Machine-learning estimates, not calculations

{"formula": "alpha-Al2O3", "case": "Ga in place of one Al atom paired with N on the O site", "xc": "ML-HSE06", "binding energy (positive if they attract) (Ga_Al(0) + N_O(0) → Ga_Al–N_O(0)) [eV]": 0.15}